Estimates for ideal, clean interfaces

When Im-3m V(100) on I4/mcm Hf2Si(001) is calculated with ML-r²SCAN+rVV10, the work of separation W_sep is 4.2 J/m².
We ran ML-r²SCAN+rVV10 on MgBe₂N₂(101̄1) on LaYO₃(100) and found that its work of separation W_sep is 1.2 J/m².
We ran ML-r²SCAN+rVV10 on Zr₅Si₃(101̄1) on NbTe₂(201̄) and found that its work of separation W_sep is 1.9 J/m².
When CuMnAs(001) on Mo(111) is calculated with ML-r²SCAN+rVV10, the work of separation W_sep is 3.9 J/m².
When I41/amd WB(112) on Im-3m W(100) is calculated with ML-r²SCAN+rVV10, the work of separation W_sep is 6.1 J/m².
We ran ML-r²SCAN+rVV10 on Pnma PdSi(011) on R-3m Sr3P2O8(01-12) (remark: this method failed a lab check: work of separation) and found that its work of separation W_sep is 1.1 J/m².
When orthorhombic CaSnO₃(100) on InGaSb₂(100) [zincblende (110)] is calculated with ML-r²SCAN+rVV10, the work of separation W_sep is 0.8 J/m².
When YZn(100) on Ag(100) is calculated with ML-r²SCAN+rVV10, the work of separation W_sep is 2.3 J/m².
When LiGa(111) on OsAl₂(001) is calculated with ML-r²SCAN+rVV10 (remark: this method failed a lab check: work of separation), the work of separation W_sep is 1.5 J/m².
We ran ML-r²SCAN+rVV10 on Mg(101̄0) on Cu₃Al(100) and found that its work of separation W_sep is 2 J/m².
When V₃Ge(110) on tetragonal PbTiO₃(100) is calculated with ML-r²SCAN+rVV10 (remark: this method failed a lab check: work of separation), the work of separation W_sep is 3.3 J/m².
We ran ML-r²SCAN+rVV10 on Fm-3m BaF2(110) on Ibam SiSe2(010) and found that its work of separation W_sep is 0.2 J/m².
We ran ML-r²SCAN+rVV10 on MoB₂(101̄4) on Bi(0001) and found that its work of separation W_sep is 1.1 J/m².
When ScPt₃(111) on Pb(111) is calculated with ML-r²SCAN+rVV10, the work of separation W_sep is 2.3 J/m².
We ran ML-r²SCAN+rVV10 on PtSb(101̄0) on NaBr(100) (remark: this method failed a lab check: work of separation) and found that its work of separation W_sep is 0.2 J/m².
When NbP(101) on ZrC(100) is calculated with ML-r²SCAN+rVV10, the work of separation W_sep is 2.2 J/m².